InCrBr6 in R-3 / ML-r²SCAN / energy by which FM order is favored over the best competing order: 0 meV per magnetic atom
K2MnBAsO6 in P21 / ML-r2SCAN+U / energy by which FM order is favored over the best competing order: -3 meV per magnetic atom
lithium zinc chromium oxide LiZn<sub>6</sub>CrO<sub>8</sub> in P4/mmm / ML-HSE06 / energy by which FM order is favored over the best competing order: -10 meV per magnetic atom
Cs<sub>12</sub>Ag<sub>5</sub>CuSiTa<sub>5</sub>Te<sub>20</sub>Se<sub>4</sub> in F222 / ML-r2SCAN+rVV10 / energy by which FM order is favored over the best competing order: -1 meV per magnetic atom
AgCrO<sub>2</sub>HF<sub>2</sub> in P1 / ML-r2SCAN+U+rVV10 / energy by which FM order is favored over the best competing order: -4 meV per magnetic atom
vanadium molybdenum tungsten oxide V<sub>6</sub>MoW<sub>2</sub>O<sub>24</sub> in P2<sub>1</sub>3 / ML-r2SCAN+U / energy by which FM order is favored over the best competing order: -1 meV per magnetic atom
tantalum nickel boride Ta<sub>2</sub>Ni<sub>6</sub>B in Fm-3m / ML-revTPSS / energy by which FM order is favored over the best competing order: 4 meV per magnetic atom
NiTeF<sub>6</sub> in R-3 / ML-r2SCAN+U / energy by which FM order is favored over the best competing order: -3 meV per magnetic atom
chromium manganese oxide CrMn<sub>2</sub>O<sub>4</sub> in P2/m / ML-r2SCAN+U / energy by which FM order is favored over the best competing order: -63 meV per magnetic atom
Bi4MoNb10TcO36 in P-1 / ML-r²SCAN / energy by which FM order is favored over the best competing order: -1 meV per magnetic atom
intermetallic ZrCd<sub>2</sub>Ni<sub>3</sub>Rh<sub>3</sub> in P4/mmm / ML-r²SCAN / energy by which FM order is favored over the best competing order: 4 meV per magnetic atom
zinc platinum vanadium oxide ZnPtV<sub>2</sub>O<sub>8</sub> in C2/m / ML-r2SCAN+U / energy by which FM order is favored over the best competing order: -1 meV per magnetic atom
iron terbium oxide Fe<sub>3</sub>TbO<sub>6</sub> in Ia-3 / ML-r2SCAN+U (remark: 4f moments left out) / energy by which FM order is favored over the best competing order: -175 meV per magnetic atom
Ba2Co(BO3)2 in C2/m / ML-r²SCAN / energy by which FM order is favored over the best competing order: -5 meV per magnetic atom
GdNaSi<sub>2</sub>S<sub>6</sub> in Pmc2<sub>1</sub> / ML-r2SCAN+U / energy by which FM order is favored over the best competing order: 0 meV per magnetic atom
strontium cobalt ruthenium oxide Sr<sub>2</sub>CoRuO<sub>6</sub> in C2/m / ML-r2SCAN+U / energy by which FM order is favored over the best competing order: -74 meV per magnetic atom